Calculated results with some random noise added

When a H_i interstitial beside the O vacancy in rutile GeO2 is calculated with approximate HSE06 (remark: the atom fills the vacancy), the binding energy (Fermi level at mid-gap) is -0.33 eV. When the La_Zr-W_Hf complex in Hf0.5Zr0.5O2 in hafnia's polar orthorhombic form, with Hf and Zr in alternate (001) planes is calculated with approximate HSE06, the complex binding energy, La_Zr(-1) + W_Hf(-2) → La_Zr–W_Hf(-3) is -0.11 eV. When substitutional F on the S site immediately neighbouring Se occupying one S site in 2H-MoS2 (space group P63/mmc) is calculated with approximate HSE06 (remark: F_S–Se_S(0) has its parts in two layers), the complex binding energy, F_S(0) + Se_S(0) → F_S–Se_S(0) is 0.14 eV. When an Al vacancy beside Sc replacing an Al atom in wurtzite AlN is calculated with approximate HSE06 (remark: Sc_Al–v_Al can rearrange into a lower defect; v_Al can rearrange into a lower defect), the complex binding energy with E_F at the conduction band's bottom is 0.14 eV.